Surrogate-model predictions

* W (110) (Im-3m) deposited on AgAuF4 (101) (I4/mcm): ML-predicted r²SCAN+rVV10 (remark: this method failed a lab check: work of separation) work of separation 3 J/m²
* Pd (001)/WC-terminated W2C (110) interface: ML-predicted r²SCAN+rVV10 (remark: this method has passed no lab check, and failed one on pairs that react) work of separation 4.17 J/m²
* La2Sn2O7 (100) (Fd-3m) deposited on BaO (100) (Fm-3m): ML-predicted r²SCAN+rVV10 work of separation 1.28 J/m²
* BaNbO3 (111) (Pm-3m) deposited on B (10-11) (R-3m): ML-predicted r²SCAN+rVV10 (remark: this method failed a lab check: work of separation) work of separation 3.37 J/m²
* PtSi (101) (Pnma) deposited on Ba2NF (0001) (R-3m): ML-predicted r²SCAN+rVV10 (remark: this method failed a lab check: work of separation) work of separation 1.03 J/m²
* Pnma PtSi(101) on Fm-3m Fe3Al(111): ML-predicted r²SCAN+rVV10 work of separation 3.76 J/m²
* Cu (110) (Fm-3m) deposited on CuBSe2 (110) (I-42d): ML-predicted r²SCAN+rVV10 (remark: this method failed a lab check: work of separation) work of separation 1.26 J/m²
* Rh (110) (Fm-3m) deposited on LiGa (111) (Fd-3m): ML-predicted r²SCAN+rVV10 work of separation 3.51 J/m²
* I4/mcm Ta2B(101) on Pm-3m LuPd(110): ML-predicted r²SCAN+rVV10 work of separation 3.27 J/m²
* I4/mmm Pt2Si(101) on P6/mmm MgB2(10-10): ML-predicted r²SCAN+rVV10 work of separation 3.02 J/m²
* P-62m TaN(10-11) on F-43m ZnS(100): ML-predicted r²SCAN+rVV10 (remark: this method failed a lab check: work of separation) work of separation 1.27 J/m²
* BaZrO3 (100) (Pm-3m) deposited on BiOF (001) (P4/nmm): ML-predicted r²SCAN+rVV10 work of separation 0.83 J/m²
* Ba2ZrO4 (001) (I4/mmm) deposited on Ba2PCl (10-14) (R-3m): ML-predicted r²SCAN+rVV10 work of separation 0.53 J/m²
* Ag2BaGeS4 (001) (I-42m) deposited on ZnSe (110) (F-43m): ML-predicted r²SCAN+rVV10 work of separation 0.34 J/m²
* CuSe2 (010) (Pnnm) deposited on LiOH (001) (P4/nmm): ML-predicted r²SCAN+rVV10 (remark: this method failed a lab check: work of separation) work of separation 0.19 J/m²
* HfGe2 (021) (Cmcm) deposited on ThRh3 (110) (Pm-3m): ML-predicted r²SCAN+rVV10 work of separation 4.17 J/m²
* P-3m1 PdTe2(0001) on P4/mmm K2PdCl4(100): ML-predicted r²SCAN+rVV10 (remark: this method failed a lab check: work of separation) work of separation 0.16 J/m²
* Cmcm CaTi2O4(001) on P-3m1 Sc2C(0001): ML-predicted r²SCAN+rVV10 work of separation 2.25 J/m²
* P63/mmc Li3P(10-10) on Cmc21 Ag5SbS4(110): ML-predicted r²SCAN+rVV10 work of separation 0.6 J/m²
* Ni2B (101) (I4/mcm) deposited on NiSb2 (010) (Pnnm): ML-predicted r²SCAN+rVV10 work of separation 2.47 J/m²
* Ir (111) (Fm-3m) deposited on Al5C3N (0001) (P63/mmc): ML-predicted r²SCAN+rVV10 (remark: this method failed a lab check: work of separation) work of separation 2.37 J/m²
* Ba (110)/ZnO (10−10) interface: ML-predicted r²SCAN+rVV10 (remark: this method failed a lab check: a work of adhesion's change between two substrates) work of separation 1.54 J/m²
* KBr (100) (Fm-3m) deposited on Y6WO12 (01-12) (R-3): ML-predicted r²SCAN+rVV10 work of separation 0.7 J/m²
* CaPtO3 (110) (Cmcm) deposited on MgSe2 (110) (Pa-3): ML-predicted r²SCAN+rVV10 work of separation 1.82 J/m²